Estimated by a model fitted to DFT

ML-estimated hybrid DFT (HSE06) run on theta-alumina, pair made of a beryllium substitutional on aluminum and an interstitial chlorine atom finished: pairing energy (neutral pair from neutral constituents, > 0 is attractive) = 2.96 eV
surrogate hybrid DFT (HSE06) run on m-zirconia, pair made of a nitrogen substitutional on oxygen and an oxygen self-interstitial (remark: shallow levels aren't counted) finished: (+2/+1) charge transition level above the VBM = 2.12 eV
ML-estimated hybrid DFT (HSE06) run on wurtzite GaN [P63mc], Sr on Ga's site next to Ta on Ga's site finished: pairing energy (p-type limit, E_F = E_v, > 0 is attractive) = 0.27 eV
surrogate hybrid DFT (HSE06) run on silicon (Si), pair made of substitutional silver and substitutional gold finished: pairing energy ((Ag_Si–Au_Si)⁻¹ from Ag_Si⁰ + Au_Si⁻¹, > 0 is attractive) = 1.71 eV